compound  symmetry  system  functional  remark  result
CaAsP2  #2  -  ML-DFT-r2SCAN  -  plasma frequency 0.55 eV
amorphous Si23Sb16S61  -  -  ML-DFT-HSE06  a learned potential made the glass  estimated gap without tail states 2.91 eV
Sc7ThN8  #123  (110) surface plane  ML-DFT-r2SCAN  -  work function Φ 2.09 eV
film of Ir3Co on a-HfSiO4  -  -  ML-DFT-r2SCAN  a learned potential made the glass; this method failed a lab check  effective workfunction Φ_eff 5.05 eV
bilayer Bi2SeS2  -  -  ML-r2SCAN+rVV10  this method failed a lab check  work of separation W_sep 0.273 J/m^2
TiN (001)/orthorhombic perovskite-structured LaGaO3 (010)  -  -  ML-r2SCAN+rVV10  this method failed a lab check  W_sep 2.12 J/m^2
In0.375Ga0.625As0.4375Sb0.5625/AlSb heterojunction grown on In0.625Al0.375As(001)  -  -  ML-HSE06 + SOC  this method failed a lab check  band offset VBM(In0.375Ga0.625As0.4375Sb0.5625) − VBM(AlSb) 0.18 eV
MgZnS2  #25  -  ML-r2SCAN, quasi-harmonic to first order  -  mean linear thermal expansion coefficient at 300 K from r2SCAN 6.1 ppm/K
calcium nitride fluoride (Ca2NF)  #227  F-site S  ML-r2SCAN with HSE06 band edges  further charges may be stable  (0/-1) charge transition level above the VBM 0.71 eV
Ag (110)/monolayer GaSe junction  -  -  ML-r2SCAN+rVV10  -  work of separation without relaxation 0.53 J/m^2
Al0.5625Ga0.4375As0.8125P0.1875/In0.125Al0.8125Ga0.0625As0.625P0.25Sb0.125 heterojunction grown on GaAs(001)  -  -  ML-HSE06 + SOC  this method failed a lab check  band offset CBM(In0.125Al0.8125Ga0.0625As0.625P0.25Sb0.125) − CBM(Al0.5625Ga0.4375As0.8125P0.1875) -0.14 eV
TiZn3Ga2O8  #19  -  ML-DFT-r2SCAN  -  α_V/3 at 300 K 6.4 ppm/K
Au4CuGe  #12  -  ML-DFT-r2SCAN  -  plasma frequency 6.35 eV
amorphous Dy0.9Ba0.1O1.45 on 4H-SiC  -  -  ML-r2SCAN with hybrid band edges  a learned potential made the glass; this method failed a lab check; 4f levels left out  band offset CBM(Dy0.9Ba0.1O1.45) − CBM(4H-SiC) -0.30 eV
Li2CaTe2  #164  -  ML-DFT-HSE06  -  electronic contribution to the dielectric constant 5.17
BiAu  P4/mmm  (103) surface  ML-DFT-r2SCAN  -  work function Φ 4.25 eV
AgCu2TaTe2S2  #35  -  ML-DFT-r2SCAN  -  heat of formation -0.49 eV/atom
TiN (001)/B-type pentoxide-structured Nb2O5 (100)  -  -  ML-r2SCAN+rVV10 with HSE06 band edges  -  Schottky barrier Φ_n 0.38 eV
Cs6SO4  #128  -  ML-r2SCAN and r2SCAN+rVV10  -  static dielectric constant κ 10.7
HfNi2Ga/ZnO (10-10) interface  -  -  ML-r2SCAN with HSE06 band edges  this method failed a lab check  Schottky barrier Φ_n -0.32 eV
Ag3Ni4S8  #8  Ag_Ni + Ni_Ag antisite pair, charge: 0  ML-DFT-r2SCAN  -  swap energy ΔE_swap for two nearby atoms 0.46 eV
CaSn2  #164  (01-11) surface plane  ML-DFT-r2SCAN  -  work function Φ 4.00 eV
TaZn on amorphous HfO2  -  -  ML-DFT-r2SCAN  a learned potential made the glass; this method failed a lab check  effective workfunction Φ_eff 3.80 eV
Sm2PdO4  #14  -  ML-DFT-HSE06  -  electronic contribution to the dielectric constant 4.96